# Predictions of a model fitted to DFT for real and hypothetical materials (not first-principles results)

Compound & Space group & Functional & Bulk modulus [GPa] \\
\hline
RbK2GaAs2 & Ibam, no. 72 & ML-r2SCAN+D4 & 21 \\
YS2 & P4/nmm, no. 129 & ML-r2SCAN meta-GGA & 94 \\
HgSi(ScO3)2 & R-3, no. 148 & ML-r2SCAN meta-GGA & 171 \\
C6H12CuTa2O8 & Fdd2 & ML-r2SCAN+rVV10 & 28 \\
Cs2NpUO6 & Fm-3m, no. 225 & ML-r2SCAN meta-GGA & 129 \\
BaAgAu2 & R-3m, no. 166 & ML-r2SCAN meta-GGA & 54 \\
La2GeBr2 & R-3m & ML-r2SCAN+D4 & 23 \\
Cs2TlBiS3 & Pmm2, no. 25 & ML-r2SCAN+rVV10 & 16 \\